Estimates for ideal, clean interfaces

| crystal | theory | remark | work of separation W_sep [J/m^2] |
|---|---|---|---|
| Ta5Ge3(110) (I4/mcm)/ZrO2(110) (Fm-3m) interface | ML-predicted r2SCAN+rVV10 | this method failed a lab check: work of separation | 2.73 |
| Ta2GaC(0001) (P6_3/mmc)/PdSi(101) (Pnma) interface | ML-predicted r2SCAN+rVV10 | - | 4 |
| W(110) (Pm-3n)/V8N(100) (P4_2/mnm) interface | ML-predicted r2SCAN+rVV10 | - | 5.59 |
| Bi2GeO5(110) (Cmc2_1)/CaZrO3(100) (Pnma) interface | ML-predicted r2SCAN+rVV10 | - | 1.62 |
| Pt(110) (Fm-3m)/In4Te3(010) (Pnnm) interface | ML-predicted r2SCAN+rVV10 | this method failed a lab check: work of separation | 1.87 |
| Ti3AlN(110) (Pm-3m)/YPt3(111) (Pm-3m) interface | ML-predicted r2SCAN+rVV10 | - | 4.2 |
| film of Ba(110) on cubic perovskite-type SrMoO3(110) | ML-predicted r2SCAN+rVV10 | this method has passed no lab check, and failed one on pairs that react | 1.45 |
| HoS(100) (Fm-3m)/ZnSnP2(110) (I-42d) interface | ML-predicted r2SCAN+rVV10 | this method failed a lab check: work of separation | 1.22 |
| P4/mbm Ta3B2(100) on Fm-3m InTe(111) | ML-predicted r2SCAN+rVV10 | - | 2.15 |
| Ta2C(0001) (P-3m1)/InAs(110) (F-43m) interface | ML-predicted r2SCAN+rVV10 | this method failed a lab check: work of separation | 2.6 |
| film of Nb(110) on WC-terminated ζ-Fe2N-type W2C(110) | ML-predicted r2SCAN+rVV10 | this method has passed no lab check, and failed one on pairs that react | 4.92 |
| AlInAs2(001) (P-4m2) [zincblende (100)]/MgAl2O4(100) (Fd-3m) interface | ML-predicted r2SCAN+rVV10 | - | 1.32 |